In3AlP4 (indium aluminum phosphide) (P-43m), Be-on-Al substitution, in the growth that favours it most by ML-r²SCAN with HSE06 band edges (remark: further charges may be stable) -> formation energy with the Fermi level at midgap 0.41 eV
Ba5BeTa24O66 (barium beryllium tantalum oxide) (P1), (0 0 1) surface, from the bulk band edges by ML-r²SCAN -> valence band maximum below the vacuum level 7.15 eV
Sr2InCuTe6 (P21/m) by ML-DD-RSH-CAM with spin-orbit coupling -> predicted Eg 0.73 eV
Al3VO7 (aluminum vanadium oxide) (R3) by ML-r²SCAN -> me* 10.7 m₀
NbO on Si(111), with segregated C by ML-r²SCAN -> interface energy per unit area -0.34 J/m^2
YF3 (Pnma), Zr on Y's site by an ML model of the study of a defect (r²SCAN, against HSE06's band edges, with one trapped carrier's self-interaction removed) (remark: further charges may be stable) -> formation energy of the defect with the Fermi level at mid-gap, under growth conditions that favour it -1.33 eV
AgW/a-HfO2 by ML-r²SCAN (remark: a learned potential made the glass; this method failed a lab check) -> effective work function 3.86 eV
a-Sr0.71Si0.29O0.467N0.549 by ML-r²SCAN with HSE06's shift (remark: a learned potential made the glass; this method failed a lab check) -> predicted Tauc band gap 2.92 eV
Fm-3m LiCl(100) on P63/mmc AgAlO2(10-10) by ML-r²SCAN+rVV10 with HSE06 band edges -> valence band discontinuity ΔEv (positive if higher in LiCl) -1.18 eV
amorphous Al oxynitride with 16% N by ML-r²SCAN (remark: a learned potential made the glass) -> static dielectric constant 8.8
crystalline HfZrC2/a-Al2O3 by ML-r²SCAN (remark: a learned potential made the glass; this method failed a lab check) -> effective work function 4.47 eV
cubic YPt3(100) contact on cuprite Cu2O(110) by ML-r²SCAN+rVV10 with HSE06 band edges (remark: this method failed a lab check) -> barrier height ΦBn 0.75 eV
YCuSi (yttrium copper silicide) (C2/m) by ML-r²SCAN (remark: without LO-TO splitting) -> highest Γ-point phonon frequency 338 1/cm
a-Ge22Si11Se67 (at.%) by ML-r²SCAN+D3 (remark: a learned potential made the glass) -> ΔEf -0.24 eV atom⁻¹
TaCs8Po2Sb7Se15 (P-1) by ML-r²SCAN+rVV10 -> hole eff. mass 4.5 m₀
amorphous As47Te34Se19 by ML-r²SCAN with HSE06's shift (remark: a learned potential made the glass; this method failed a lab check) -> predicted Tauc band gap 0.88 eV